Approximate values: calculated results with some random noise added.

The table lists the approximate HSE06 binding energy (positive if they attract) (between neutral defects) for a defect pair of lanthanum at the zirconium position and lanthanum at the zirconium position (LaZr–LaZr) in HfZrO4 (Pc, no. 7, ordered mixed crystal) (remark: La_Zr–La_Zr(0) has rearranged away from the named sites; the host may rearrange around La_Zr–La_Zr(0)) as 0.95 eV.
The value we adopt for the approximate HSE06 binding energy (positive if they attract) (between neutral defects) of K on Sn's site next to Na on Sn's site in alpha-SnO (P4/nmm) is about -0.18 eV.
The entry for a defect pair of zirconium at the aluminum position and carbon at the aluminum position (ZrAl–CAl) in α-Al2O3 (remark: C_Al–Zr_Al(0) has rearranged away from the named sites) records the approximate HSE06 binding energy (positive if they attract) (between neutral defects) as 2.8 eV.
According to approximate HSE06, the binding energy (positive if they attract) (between neutral defects) for a defect pair of gallium at the hafnium position and gallium at the hafnium position (GaHf–GaHf) in HfZrO4 (Pc, no. 7, ordered mixed crystal) (remark: the host may rearrange around Ga_Hf–Ga_Hf(0)) equals about 1.7 eV.
The approximate HSE06 number for the binding energy (positive if they attract) (between neutral defects) of a defect pair of the iron interstitial and indium on a lattice site (Fe_i–In_Si) in Si is 1.4 eV.
We report the approximate HSE06 binding energy (positive if they attract) (between neutral defects) for a defect pair of an oxygen-site vacancy and aluminum at the zinc position (VO–AlZn) in InGaZnO4 (P2/m, no. 10, ordered mixed crystal) as about -0.43 eV.
Here the binding energy (positive if they attract) (between neutral defects) for Ga on Cd's site next to Ga on Cd's site in zinc-blende CdTe (F-43m) is given by approximate HSE06 as -0.1 eV.
We report the approximate HSE06 binding energy (positive if they attract) (between neutral defects) for a defect pair of a native oxygen interstitial and silicon at the gallium position (O_i–Si_Ga) in InGaZnO4 (P2/m, no. 10, ordered mixed crystal) as 0.3 eV.
[approximate HSE06] The binding energy (positive if they attract) (between neutral defects) for a defect pair of the potassium interstitial and tin at the silicon position (K_i–Sn_Si) in low quartz (SiO2) (remark: the host may rearrange around Sn_Si–K_i(0)) is about 2.46 eV.
Approximate HSE06 | F on O's site next to interstitial F in alpha-quartz SiO2 (P3221) (remark: the host may rearrange around F_O(0); F_i can rearrange into a lower defect) | binding energy (positive if they attract) (between neutral defects) | 7.2 eV
Result for a defect pair of phosphorus at the germanium position and boron at the silicon position (PGe–BSi) in zincblende SiGe (ordered mixed crystal) (remark: B_Si–P_Ge(0) can rearrange into a lower defect; B_Si(-1) can rearrange into a lower defect), approximate HSE06 level, binding energy (positive if they attract) (between neutral defects): 1.41 eV.
For a defect pair of nitrogen at the selenium position and lithium at the zinc position (NSe–LiZn) in ZnSe, we find the approximate HSE06 binding energy (positive if they attract) (between neutral defects) to be about 0.63 eV.
Density functional theory with approximate HSE06 puts the binding energy (positive if they attract) (between neutral defects) for a defect pair of the oxygen interstitial and phosphorus on a lattice site (O_i–P_Ge) in Ge at 0.37 eV.
Method: approximate HSE06; property: binding energy (positive if they attract) (between neutral defects); structure: a defect pair of sulfur at the nitrogen position and beryllium at the boron position (SN–BeB) in cubic BN; value: about 6.8 eV.
The approximate HSE06 number for the binding energy (positive if they attract) (between neutral defects) of a defect pair of the hydrogen interstitial and magnesium at the gallium position (H_i–Mg_Ga) in GaN is 4.38 eV.
If approximate HSE06 is used for B on Si's site next to C on Si's site in beta-Si3N4 (P63/m), the resulting binding energy (positive if they attract) (between neutral defects) is about 0.99 eV.
Entry for a defect pair of silicon at the hafnium position and fluorine at the oxygen position (SiHf–FO) in m-HfO2: approximate HSE06 binding energy (positive if they attract) (between neutral defects) = about 0.98 eV.
